formula; method; free energy of segregation to grain boundaries [eV]
V-doped Co at 750 K; ML-r2SCAN; -0.2